Machine-learning estimates, not calculations

{"formula": "α-GaN", "case": "Hf substituting for Ga and one Sc atom in place of a host Ga atom on neighbouring sites", "xc": "estimated HSE06", "binding energy with the Fermi level at mid-gap [eV]": 0.1}
{"formula": "cubic In2O3", "case": "interstitial O atom as a nearest neighbour of F at a site normally held by O", "xc": "ML-HSE06", "binding energy (positive if they attract) (F_O(+1) + O_i(-2) → F_O–O_i(-1)) [eV]": 1.88}
{"formula": "silicon", "case": "V_Si-Fe_i complex", "xc": "ML-estimated HSE06", "pair binding energy at total charge -1 [eV]": 2.02}
{"formula": "anatase TiO2", "case": "gallium substituting for titanium next to interstitial copper", "xc": "surrogate HSE06", "fixed-charge binding energy for Ga_Ti(-1) + Cu_i(+1) → Ga_Ti–Cu_i(0) [eV]": 0.32}
{"formula": "HfO2", "sg": "P21/c", "case": "substitutional Br on the O sublattice diffusing with a O vacancy, q = +1, monoclinic", "xc": "estimated r2SCAN", "rate-limiting migration barrier [eV]": 2.9}
{"formula": "α-Al2O3", "case": "As in place of one O atom paired with Be on the Al site", "xc": "ML-estimated HSE06", "remark": "shallow levels aren't counted", "depth of the +1/0 level below the CBM [eV]": 5.6}
{"formula": "alpha-quartz SiO2", "sg": "P3221", "case": "S_O-Zn_Si pair", "xc": "ML-estimated HSE06", "remark": "shallow levels aren't counted", "E(+1/0) − E_VBM [eV]": 2.26}
{"formula": "sphalerite ZnTe", "case": "substitutional S on the Te sublattice beside N in place of one Te atom", "xc": "ML-estimated HSE06", "binding energy associated with N_Te(-1) + S_Te(0) → N_Te–S_Te(-1) [eV]": 0.04}
{"formula": "cubic BN", "case": "C_B-Mo_B pair", "xc": "ML-HSE06", "charge-neutral pair binding energy [eV]": 1.78}
{"formula": "monoclinic ZrO2", "case": "interstitial Co next to interstitial H", "xc": "estimated HSE06", "remark": "shallow levels aren't counted", "+4/+3 ionization level above the VBM [eV]": 1.06}
{"formula": "4H-SiC", "case": "Ge at a Si site paired with substitutional K on the C sublattice", "xc": "ML-HSE06", "fixed-charge binding energy for Ge_Si(0) + K_C(+2) → Ge_Si–K_C(+2) [eV]": 0.32}
{"formula": "CaF2", "sg": "Fm-3m", "case": "Mg on Ca's site next to Si on Ca's site", "xc": "ML-estimated HSE06", "remark": "shallow levels aren't counted", "transition level above valence band (+3/+2) [eV]": 0.44}
{"formula": "InGaZnO4", "sg": "P2/m", "case": "nearest-neighbor pair of Re replacing an In atom and a K_Zn substitution, an ordered alloy", "xc": "ML-HSE06", "remark": "shallow levels aren't counted", "transition level above valence band (+2/+1) [eV]": 2.07}
{"formula": "GaP", "case": "Mo_Ga bound to a nearest-neighbour Ga vacancy in charge state -2, zinc-blende", "xc": "ML-predicted r2SCAN", "rate-limiting migration barrier [eV]": 2.38}
{"formula": "zinc-blende ZnS", "case": "+3 state of W_i", "xc": "ML-r2SCAN", "migration barrier [eV]": 1.22}
{"formula": "wurtzite AlN", "case": "extra, interstitial iron atom paired with interstitial oxygen", "xc": "surrogate HSE06", "remark": "shallow levels aren't counted", "position of the 0/-1 level above the VBM [eV]": 2.9}
{"formula": "SiGe, ordered as zinc blende (the real alloy is random)", "case": "Ru occupying one Ge site immediately neighbouring Na occupying one Si site", "xc": "estimated HSE06", "remark": "shallow levels aren't counted", "energy of the +1/0 transition above the valence band top [eV]": 0.25}
{"formula": "B3 AlAs", "case": "complex of S on the As site and a missing Al atom", "xc": "surrogate HSE06", "remark": "shallow levels aren't counted", "energy of the 0/-1 transition above the valence band top [eV]": 0.73}
{"formula": "β-Ga2O3", "case": "Li on the Ga site paired with an extra, interstitial Co atom", "xc": "ML-HSE06", "binding energy for Li_Ga(-2) + Co_i(+2) → Li_Ga–Co_i(0) [eV]": 2.59}
{"formula": "Ge-I", "case": "Te_Ge-Li_i complex", "xc": "surrogate HSE06", "remark": "shallow levels aren't counted", "transition level above valence band (+3/+1) [eV]": 0.44}
{"formula": "rock-salt MgO", "case": "Zn substituting for Mg paired with a Ni interstitial", "xc": "estimated HSE06", "binding energy evaluated at mid-gap [eV]": 0.38}
{"formula": "Hf0.5Zr0.5O2 in hafnia's polar orthorhombic form, with Hf and Zr in alternate (001) planes", "case": "nearest-neighbour pair of the As_Hf substitutional defect and substitutional Ga on the Hf site", "xc": "ML-HSE06", "pair binding energy (As_Hf(+1) + Ga_Hf(0) → As_Hf–Ga_Hf(+1)) [eV]": 0.41}
{"formula": "zinc-blende GaAs", "sg": "F-43m", "case": "S on As's site next to interstitial vanadium (V, which isn't a vacancy)", "xc": "surrogate hybrid DFT (HSE06)", "binding energy (positive if they attract) (between neutral defects) [eV]": 0.45}
{"formula": "ceria (CeO2)", "sg": "Fm-3m", "case": "N on O's site next to a vacancy of O", "xc": "ML-predicted HSE06", "remark": "shallow levels aren't counted", "ε(+8/+7) − E_V [eV]": 0.14}
{"formula": "orthorhombic Si2N2O", "case": "H_i-Ni_i pair", "xc": "ML-HSE06", "binding energy of the neutral pair [eV]": 1.06}
{"formula": "cubic BAs", "sg": "F-43m", "case": "1NN complex of Zn on the B sublattice with Ga substituting for B", "xc": "estimated HSE06", "binding energy of the -1 complex [eV]": -0.11}
{"formula": "wurtzite ZnO", "case": "P_Zn-Y_Zn pair", "xc": "ML-predicted HSE06", "remark": "shallow levels aren't counted", "transition level above valence band (+4/+2) [eV]": 1.24}